Estimated by a model fitted to DFT

crystal & theory & remark & result \\
\hline
orthorhombic V2MoO8(010)/cubic tin telluride (110) junction & surrogate r2SCAN+rVV10 & - & work of separation (WoS) 0.96 J/m2 \\
P63/mmc Dy(10-11) on P42/nmc HfO2(101) & surrogate r2SCAN+rVV10 & this method failed a lab check: work of separation & work of separation (WoS) 2.18 J/m2 \\
B35 CoSn(20-21)/β-Co(100) junction & surrogate r2SCAN+rVV10 & - & work of separation (WoS) 3.35 J/m2 \\
tetragonal dinickel boride (110)/cubic silver bromide (111) junction & surrogate r2SCAN+rVV10 & this method failed a lab check: work of separation & work of separation (WoS) 1.74 J/m2 \\
TiAl-terminated Ti3AlC(111) covered by platinum(001) & surrogate r2SCAN+rVV10 & this method has passed no lab check, and failed one on pairs that react & interfacial cleavage energy 6.03 J/m2 \\
Pnma SrNbO3(010) on I-4 ZnGa2Se4(001) & surrogate r2SCAN+rVV10 & this method failed a lab check: work of separation & work of separation (WoS) 1.8 J/m2 \\
Co2Si-type dinickel germanide (001)/orthorhombic iron disilicide (010) junction & surrogate r2SCAN+rVV10 & this method failed a lab check: work of separation & work of separation (WoS) 3.43 J/m2 \\
palmierite-type barium orthovanadate (01-12)/cubic copper(I) bromide (110) junction & surrogate r2SCAN+rVV10 & - & work of separation (WoS) 0.63 J/m2 \\
cubic AuZn(110)/rhombohedral calcium cyanamide (01-12) junction & surrogate r2SCAN+rVV10 & this method failed a lab check: work of separation & work of separation (WoS) 0.69 J/m2 \\
orthorhombic germanium monosulfide (100)/cubic rubidium sulfide (111) junction & surrogate r2SCAN+rVV10 & - & work of separation (WoS) 0.26 J/m2 \\
rhombohedral HgIn(10-14)/orthorhombic Ba3P4(010) junction & surrogate r2SCAN+rVV10 & this method failed a lab check: work of separation & work of separation (WoS) 1 J/m2 \\
hexagonal aluminum nitride (10-10)/β-TeO3(01-12) junction & surrogate r2SCAN+rVV10 & - & work of separation (WoS) 2.38 J/m2 \\
Fm-3m Cu(110) on P63/mmc MnAs(10-11) & surrogate r2SCAN+rVV10 & - & work of separation (WoS) 2.34 J/m2 \\
tetragonal lutetium orthovanadate (110)/corundum-type Mg4Nb2O9(0001) junction & surrogate r2SCAN+rVV10 & - & work of separation (WoS) 0.85 J/m2 \\
tetragonal niobium arsenide (001)/M-LiTa3O8(010) junction & surrogate r2SCAN+rVV10 & this method failed a lab check: work of separation & work of separation (WoS) 3 J/m2 \\
orthorhombic rhodium(III) sulfide (010)/cubic iron monosilicide (110) junction & surrogate r2SCAN+rVV10 & - & work of separation (WoS) 3.18 J/m2 \\
cubic LaNi2(110)/tin selenide (100) [Pnma] junction & surrogate r2SCAN+rVV10 & this method failed a lab check: work of separation & work of separation (WoS) 1.61 J/m2 \\
CsCl-type HoRh(111)/wurtzite-derived Mg2PN3(100) junction & surrogate r2SCAN+rVV10 & this method failed a lab check: work of separation & work of separation (WoS) 1.96 J/m2 \\
trigonal titanium ditelluride (0001)/L12 ScRh3(100) junction & surrogate r2SCAN+rVV10 & - & work of separation (WoS) 1.9 J/m2 \\
cubic Co2MnSi(110)/orthorhombic nickel germanide (101) junction & surrogate r2SCAN+rVV10 & - & work of separation (WoS) 3.35 J/m2 \\
P63/mcm Hf5Al3N(10-10) on R-3m NaHoS2(10-14) & surrogate r2SCAN+rVV10 & this method failed a lab check: work of separation & work of separation (WoS) 1.23 J/m2 \\
α-Tl(0001)/orthorhombic TcP3(100) junction & surrogate r2SCAN+rVV10 & this method failed a lab check: work of separation & work of separation (WoS) 1.17 J/m2 \\
orthorhombic perovskite yttrium scandate (100)/orthorhombic lanthanum gallate (001) junction & surrogate r2SCAN+rVV10 & - & work of separation (WoS) 3.03 J/m2 \\
I4/mmm Dy2O2Te(102) on P-3m1 Ho2O2Se(01-11) & surrogate r2SCAN+rVV10 & - & work of separation (WoS) 0.89 J/m2 \\